compound & functional & remark & Young's modulus of elasticity [GPa] \\
\hline
glassy SiTeSe (atomic ratio Si:Te:Se = 32:37:31) & ML-r2SCAN+rVV10 & a learned potential made the glass & 14.3 \\
glassy Hf–Y–O–N (29.1 at.% Hf, 9.2 at.% Y, 41.4 at.% O and 20.4 at.% N) & ML-r2SCAN+rVV10 & a learned potential made the glass & 146 \\
glassy GeAsSe (atomic ratio Ge:As:Se = 40:35:25) & ML-r2SCAN+rVV10 & a learned potential made the glass & 38.7 \\
glassy SnTeSe (atomic ratio Sn:Te:Se = 45:34:21) & ML-r2SCAN+rVV10 & a learned potential made the glass & 24.7 \\
amorphous Zn43Al37In20 oxide & ML-r2SCAN+rVV10 & a learned potential made the glass & 109 \\
glassy Al$_{21.7}$Si$_{13}$Mg$_{3.4}$O$_{61.9}$ & ML-r2SCAN+rVV10 & a learned potential made the glass & 112 \\
glassy La$_{8}$SbS & ML-r2SCAN+rVV10 & a learned potential made the glass & 35.0 \\
glassy InAsSe (atomic ratio In:As:Se = 27:32:41) & ML-r2SCAN+rVV10 & a learned potential made the glass & 31.2 \\
glassy SiB:H (52 at.% Si, 39 at.% B and 9 at.% H, mass density 2.066 g cm⁻³) & ML-r2SCAN+rVV10 & a learned potential made the glass & 112 \\
amorphous Si88Sr12 oxynitride with 6% N & ML-r2SCAN+rVV10 & a learned potential made the glass & 72 \\
glassy Hf$_{16.3}$Al$_{12}$Zr$_{7.1}$O$_{64.7}$ & ML-r2SCAN+rVV10 & a learned potential made the glass & 150 \\
melt-quenched amorphous CoHfB (atomic ratio Co:Hf:B = 79:10:11) & ML-r²SCAN & a learned potential made the glass; the modulus is about 15% above a fully relaxed glass's & 158 \\
glassy La$_{18.9}$In$_{12.7}$Si$_{6.9}$O$_{61.4}$ & ML-r2SCAN+rVV10 & a learned potential made the glass & 82 \\
amorphous Si29Ti27Se44 & ML-r2SCAN+rVV10 & a learned potential made the glass & 49.8 \\
glassy Al$_{16.6}$Hf$_{13.8}$Ta$_{4.9}$O$_{64.7}$ & ML-r2SCAN+rVV10 & a learned potential made the glass & 145 \\
glassy InSe (atomic ratio In:Se = 29:71) & ML-r2SCAN+rVV10 & a learned potential made the glass & 26.5 \\
glassy Na$_{17.9}$Mg$_{15.4}$In$_{12.8}$Zn$_{5.1}$O$_{48.7}$ & ML-r2SCAN+rVV10 & a learned potential made the glass & 77 \\
amorphous C61H33Si6 at 2.470 g/cm³ & ML-r2SCAN+rVV10 & a learned potential made the glass & 283 \\
glassy Ta$_{21.9}$Si$_{6.3}$Al$_{1.8}$O$_{70}$ & ML-r2SCAN+rVV10 & a learned potential made the glass & 83 \\
amorphous W90Zr10 oxide & ML-r2SCAN+rVV10 & a learned potential made the glass & 40.6 \\
glassy SiN:H (74 at.% Si, 14 at.% N and 12 at.% H, mass density 2.243 g cm⁻³) & ML-r2SCAN+rVV10 & a learned potential made the glass & 108 \\
glassy SiC:H (30 at.% Si, 50 at.% C and 20 at.% H, mass density 2.070 g cm⁻³) & ML-r2SCAN+rVV10 & a learned potential made the glass & 142 \\
glassy TiAlC (atomic ratio Ti:Al:C = 31:20:49, mass density 1.798 g cm⁻³) & ML-r2SCAN+rVV10 & a learned potential made the glass & 136 \\
glassy Al$_{28.2}$Si$_{6.6}$La$_{3.9}$O$_{61.3}$ & ML-r2SCAN+rVV10 & a learned potential made the glass & 121 \\
amorphous Si48Fe42H5C5 at 2.537 g/cm³ & ML-r2SCAN+rVV10 & a learned potential made the glass & 196 \\
glassy Hf$_{18.7}$Ti$_{10.8}$Ta$_{3.3}$O$_{67.2}$ & ML-r2SCAN+rVV10 & a learned potential made the glass & 135 \\
amorphous Al77Na23 oxide & ML-r2SCAN+rVV10 & a learned potential made the glass & 110 \\
amorphous Al80Si13B7 oxynitride with 79% N & ML-r2SCAN+rVV10 & a learned potential made the glass & 224 \\
glassy GeTeSe (atomic ratio Ge:Te:Se = 51:26:23) & ML-r2SCAN+rVV10 & a learned potential made the glass & 30.8 \\
glassy ZnSi$_{8}$H (mass density 2.346 g cm⁻³) & ML-r2SCAN+rVV10 & a learned potential made the glass & 107 \\
amorphous Y42Mg34Zr24 oxide & ML-r2SCAN+rVV10 & a learned potential made the glass & 123 \\
amorphous W68Hf32 oxide & ML-r2SCAN+rVV10 & a learned potential made the glass & 48.3 \\